Within ML-r²SCAN, K$_{3}$NaCr$_{2}$O$_{8}$ (P$\bar{3}$) is found to have an effective hole mass of 9.0 m₀. Ag$_{3}$AuSe$_{2}$ (R32) was studied in ML-r²SCAN, where its effective hole mass equals 0.78 m₀. Within ML-r²SCAN, CsBe3ZnP3 (Pmm2) is found to have an effective hole mass of 0.54 m₀. Within ML-r2SCAN+rVV10, Si$_{4}$H$_{18}$S$_{28}$BrCl (Cmm2) is found to have an effective hole mass of 7.1 m₀. Within ML-r²SCAN, Sr$_{4}$CaZr$_{5}$O$_{15}$ (I$\bar{4}$2m) is found to have an effective hole mass of 2.88 m₀. Ba2Zr3TiZn4O14 (R3) was studied in ML-r²SCAN, where its effective hole mass equals 3.5 m₀. Within ML-r2SCAN+U, Mg$_{3}$Cr$_{2}$Ge$_{3}$O$_{12}$ (Ia$\bar{3}$d) is found to have an effective hole mass of 6.6 m₀. NaMg$_{2}$(BO$_{3}$)F$_{2}$ (P$\bar{1}$) was studied in ML-r²SCAN, where its effective hole mass equals 7.4 m₀. Within ML-r2SCAN+rVV10, C$_{20}$H$_{13}$BrO$_{5}$ (P$\bar{1}$) is found to have an effective hole mass of 9.1 m₀. CaCrNb$_{2}$O$_{7}$Cl (P4/mmm) was studied in ML-r²SCAN, where its effective hole mass equals 4.2 m₀. KSrB$_{3}$O$_{6}$ (C222$_{1}$) (carriers: holes) was studied in ML-HSE06 with spin-orbit coupling where it matters, averaged at 300 K, over all directions, where its HSE06 mean hole effective mass m$_{h}$* equals 2.97 m₀. Within ML-r2SCAN+rVV10, SrS$_{2}$O$_{3}$·6H$_{2}$O (P$\bar{1}$) is found to have an effective hole mass of 14.0 m₀. Rb$_{2}$Li$_{2}$PuZrBr$_{12}$ (Pca2$_{1}$) was studied in ML-r2SCAN+rVV10, where its effective hole mass equals 6.7 m₀. Within ML-r2SCAN+rVV10, Ti$_{3}$Mn$_{6}$BeCdS$_{20}$ (P2$_{1}$) is found to have an effective hole mass of 2.22 m₀. Li$_{2}$Pb$_{3}$Cl$_{8}$ (C2/m) was studied in ML-r2SCAN+rVV10, where its effective hole mass equals 1.66 m₀. Within ML-r2SCAN+U, Pb3Mn3(SO6)(NbO4)2 (P321) is found to have an effective hole mass of 6.5 m₀. Within ML-r²SCAN, BaTeF (Cmce) is found to have an effective hole mass of 0.60 m₀. Sr$_{4}$Mo$_{3}$O$_{10}$ (P2$_{1}$2$_{1}$2) was studied in ML-r2SCAN+U, where its effective hole mass equals 2.75 m₀. KMn$_{2}$O(HPO$_{4}$)(PO$_{4}$) (P2$_{1}$/m) was studied in ML-r2SCAN+U, where its effective hole mass equals 3.4 m₀. Within an ML model of a calculation of effective masses (r2SCAN on HSE06's structure, without spin-orbit coupling), BaSe$_{3}$ (P$\bar{4}$2$_{1}$m) is found to have an average effective mass of holes of 1.73 m₀. Within ML-r2SCAN+rVV10, AcHSe (P$\bar{6}$m2) is found to have an effective hole mass of 0.82 m₀. Within ML-r2SCAN+rVV10, NH4InF4 (C2/m) is found to have an effective hole mass of 7.7 m₀. Within ML-r2SCAN+U+rVV10, LiAl2Co2Cl11 (R32) is found to have an effective hole mass of 10.6 m₀. SrGa4O7 (P3m1) was studied in ML-r²SCAN, where its effective hole mass equals 3.3 m₀.